Estimates for ideal, clean interfaces

| Crystal | Functional | Remark | Result |
|---|---|---|---|
| Al(001) on NaTaO3(010) (orthorhombic perovskite structure) | estimated r²SCAN+rVV10 | this method failed a lab check: a work of adhesion's change between two substrates | separation work 0.62 J m⁻² |
| monoclinic Nb2Se(100) on tetragonal Ti2N(110) | estimated r²SCAN+rVV10 | - | ideal work of separation (W_sep) 2.7 J m⁻² |
| orthorhombic YGe3(010) on tetragonal Cu2ZnSnS4(001) | estimated r²SCAN+rVV10 | this method failed a lab check: work of separation | ideal work of separation (W_sep) 2.67 J m⁻² |
| P63/mmc Nb2AlC(0001) on Fm-3m Pd(111) | estimated r²SCAN+rVV10 | - | ideal work of separation (W_sep) 5.51 J m⁻² |